Values estimated by a neural network for known or invented materials (not simulated directly).

| Formula | Space group | Case | Functional | Remark | Result |
|---|---|---|---|---|---|
| Ba0.5Sr0.5TiO3/Sr0.5Ca0.5Zr0.75Ti0.25O3 on LaScO3(001) | - | - | an ML model of a dielectric-dependent hybrid+SOC | this method failed a lab check | valence-band edge of Ba0.5Sr0.5TiO3 above that of Sr0.5Ca0.5Zr0.75Ti0.25O3 0.73 eV |
| GaW/amorphous Al2O3 interface, with 4.5 interfacial O atoms per nm² | - | - | ML-DFT (r2SCAN) | a learned potential made the glass; this method failed a lab check | effective work function (EWF) 4.66 eV |
| Bi4BaNb5O15 | Fmmm | (021) surface | ML-DFT (r2SCAN) | - | work function φ 3.51 eV |
| CoHfO4 | C2/m | (20-1)-oriented surface | ML-DFT (r2SCAN) | - | nitrogen adsorption energy calculated with the r²SCAN functional 2.28 eV |
| amorphous aluminum silicon oxide (Al0.5Si0.5O1.75) | - | - | ML-r²SCAN+rVV10 | a learned potential made the glass | elastic modulus (E) 92 GPa |
| film of Nb(110) on IrSi(011) | - | - | ML-r²SCAN+rVV10 | this method failed a lab check | work of separation 4.31 J/m2 |
| Zn5InGaO8 | P21/m | (100) surface, from the bulk band edges | ML-DFT (r2SCAN) | - | ionisation energy 6.18 eV |
| Cd15RhO8Te8 | C2 | - | ML-DFT (r2SCAN) | - | formation energy -0.73 eV atom⁻¹ |
| LaCo3O6 | C2/m | (131)-oriented surface | ML-r²SCAN+U | - | γ_surf 1.38 J/m2 |
| C22H24N4Br8 | P-1 | - | ML-r²SCAN+rVV10 | - | effective mass (holes) 5.5 mₑ |
| Hf3Zr2ScN3 | Cmmm | - | ML-r²SCAN, quasi-harmonic to first order | - | average linear CTE at room temperature (r2SCAN) 6.2 ppm/K |
| Sr2VWO6 | P2_1/c | - | ML-hybrid DFT (HSE06) | - | predicted E_gap 0.86 eV |
| CdBe3Se4 | I-42m | - | ML-DFT (r2SCAN) | - | r2SCAN high-frequency relative permittivity 5.91 |
| junction between Cd0.375Mg0.625Se0.0625Te0.9375 and CdTe, (110) orientation, at the in-plane lattice constant of InSb | - | - | ML-HSE06+SOC | this method failed a lab check | valence-band edge of Cd0.375Mg0.625Se0.0625Te0.9375 above that of CdTe -0.44 eV |
| MgNbO2 | P2_1/c | - | ML-DFT (r2SCAN) | - | elastic shear modulus 100 GPa |
| SrGaAsTe | Cmc2_1 | Ga vacancy | ML-r²SCAN with HSE06 band edges | further charges may be stable | (0/−1) defect level above the top of the valence band 0.31 eV |
| Ge9TePb3W3O32 | Cm | one tungsten and one germanium atom with their lattice sites swapped, charge: 0 | ML-DFT (r2SCAN) | - | antisite pair formation energy (nearby sites) 0.63 eV |
| Cd(0001) on GeO2(110) (rutile structure) | - | - | ML-r²SCAN+rVV10 | this method failed a lab check | work of separation 0.87 J/m2 |
| Ta2NiGe | Fm-3m | - | ML-DFT (r2SCAN) | - | predicted E_gap 0.00 eV |
| YIr2 on CdZnTe2(001) | - | - | ML-r²SCAN with HSE06 band edges | this method failed a lab check | E_c − E_F at the interface 0.45 eV |
| K2CaSiO4 | Pca2_1 | (010)-oriented surface | ML-DFT (r2SCAN) | - | γ_surf 0.57 J/m2 |
| amorphous calcium silicon boron hafnium oxide (Ca0.39Si0.3B0.22Hf0.09O1.5) | - | - | ML-r²SCAN with HSE06's shift | a learned potential made the glass; this method failed a lab check | predicted Tauc bandgap E_g 6.33 eV |
| TiC2O2Sb2H10Cl2 | P-1 | - | ML-r²SCAN+rVV10 and HSE06 | - | static ε_r 6.48 |
| GaCoAsRh14W2 | Pnma | - | ML-DFT (r2SCAN) | - | predicted E_gap 0.00 eV |